At the ML-r2SCAN+U level, Fr₂VGaF₇ (space group No. 217) shows an electron density of states mass of 0.39 m_e.
At the ML-r2SCAN+rVV10 with HSE06 band edges level, the Cl_O defect in Sb₂OS₂ (space group No. 2) (defect formation energy minimized over growth conditions) (remark: further charges may be stable) shows a formation energy with Fermi level at valence band top (charge -1) of 3.60 eV.